# Values estimated by a neural network for known or invented materials (not first-principles results)

- In(O2)F4 in C2/m: ML-r²SCAN with spin–orbit coupling spin-splitting coefficient αCB 0.0000 eV Å
- Bi16Zr7SnO40 in Cm: ML-r²SCAN with spin–orbit coupling spin-splitting coefficient αCB 0.2784 eV Å